Properties predicted by machine learning for known or invented materials:

an ML model of a dielectric-dependent hybrid+SOC run on LaAl0.75In0.25O3/PbTiO3 on Ba0.5Sr0.5TiO3(001) (remark: this method failed a lab check) finished: ΔE_c (PbTiO3 relative to LaAl0.75In0.25O3) = -2.71 eV
an ML model of a dielectric-dependent hybrid+SOC run on β-AlGaO3/β-In0.5Ga1.5O3 on β-Al1.5Ga0.5O3(001) (remark: this method failed a lab check) finished: ΔE_c (β-In0.5Ga1.5O3 relative to β-AlGaO3) = -1.50 eV